Surrogate-model predictions

When interstitial W atoms [+1] in zinc-blende GaAs is calculated with ML-estimated r2SCAN, the long-range migration barrier is 1.18 eV.
When mobile interstitial Zn [0] in Al2O3 [R-3c] (corundum) is calculated with ML-estimated HSE06, the activation energy for migration is 1.5 eV.